Estimated by a model fitted to DFT

estimated r2SCAN+rVV10 predicts that a film of MgCu2-type YPt₂(111) on trigonal AlPO₄(101̄0) (remark: this method failed a lab check: work of separation) has a work of separation of 2.05 J m-2.
estimated r2SCAN+rVV10 predicts that a film of cubic MgPd(110) on trigonal Ti₂O(101̄0) has a work of separation of 3.17 J m-2.
estimated r2SCAN+rVV10 predicts that Sr(111) on PbO(001) (litharge structure) (remark: this method failed a lab check: a work of adhesion's change between two substrates) has a work of separation of 0.43 J m-2.
estimated r2SCAN+rVV10 gives a film of orthorhombic CaTi₂O₄(001) on tetragonal Zr₃GeO₈(001) (remark: this method failed a lab check: work of separation) a work of separation of 2.12 J m-2.
estimated r2SCAN+rVV10 predicts that P6/mmm VB2(10-12) on I4/mcm Ta2Si(101) has a work of separation of 4.52 J m-2.
estimated r2SCAN+rVV10 gives a film of orthorhombic perovskite BaPbO₃(121) on hexagonal Al₅C₃N(0001) a work of separation of 1.52 J m-2.
estimated r2SCAN+rVV10 gives a film of orthorhombic PtGe₂(110) on monoclinic Ba₂Bi₂O₅(101̄) (remark: this method failed a lab check: work of separation) a work of separation of 0.64 J m-2.
estimated r2SCAN+rVV10 predicts that a film of α-Co₂Si(001) on tetragonal FeNi(100) has a work of separation of 5.45 J m-2.
estimated r2SCAN+rVV10 predicts that Fm-3m TiN(100) on P4/nmm LaOCl(001) (remark: this method failed a lab check: work of separation) has a work of separation of 0.6 J m-2.
estimated r2SCAN+rVV10 gives Cmcm NiB(111) on P63mc ZnS(10-10) (remark: this method failed a lab check: work of separation) a work of separation of 1.09 J m-2.
estimated r2SCAN+rVV10 gives Ir(111) in contact with rutile-type SnO₂(100) (remark: this method failed a lab check: a work of adhesion's change between two substrates) a work of separation of 1.58 J m-2.
estimated r2SCAN+rVV10 gives a film of CrB-type NiB(010) on rhombohedral Bi₂Te₂S(0001) (remark: this method failed a lab check: work of separation) a work of separation of 0.68 J m-2.
estimated r2SCAN+rVV10 gives a film of face-centered cubic Au(110) on α-Co₂Si(101) a work of separation of 3.06 J m-2.
estimated r2SCAN+rVV10 predicts that Sc(0001) in contact with rutile-type OsO₂(110) (remark: this method has passed no lab check, and failed one on pairs that react) has a work of separation of 5.63 J m-2.
estimated r2SCAN+rVV10 gives a film of orthorhombic Cr₃C₂(001) on MgCu2-type YPt₂(100) a work of separation of 3.67 J m-2.
estimated r2SCAN+rVV10 predicts that a film of B1 HoN(100) on cubic C(110) has a work of separation of 1.82 J m-2.
estimated r2SCAN+rVV10 gives P63/mmc Ru(10-11) on Cmcm ScGe2(001) a work of separation of 4.11 J m-2.
estimated r2SCAN+rVV10 predicts that a film of hexagonal TiB₂(101̄1) on TiSi₂(010) (Fddd) has a work of separation of 3.02 J m-2.
estimated r2SCAN+rVV10 predicts that Pb(001) in contact with ZrO₂(001) (tetragonal zirconia type) (remark: this method failed a lab check: a work of adhesion's change between two substrates) has a work of separation of 0.46 J m-2.
estimated r2SCAN+rVV10 gives a film of orthorhombic RuB₂(001) on hexagonal TiB₂(101̄1) a work of separation of 3.6 J m-2.
estimated r2SCAN+rVV10 predicts that a film of CsCl-type YAg(100) on MgCu2-type YNi₂(111) has a work of separation of 2.88 J m-2.
estimated r2SCAN+rVV10 predicts that a film of B2 NdZn(111) on cubic VH₂(111) has a work of separation of 2.32 J m-2.
estimated r2SCAN+rVV10 gives a film of rhombohedral HgIn(101̄4) on hexagonal YB₂(101̄1) a work of separation of 1.83 J m-2.
estimated r2SCAN+rVV10 predicts that Fm-3m Pt(111) on Pm-3m NdB6(111) has a work of separation of 3.38 J m-2.